Q: What does ML-r²SCAN give for Co2Ga4Ir6Mg15 (space group P-1, #2)?
A: The plasma frequency is 2.46 eV.

Q: What does ML-r²SCAN give for CuGa4Li2 (space group P4/mmm, #123)?
A: The plasma frequency is 6.94 eV.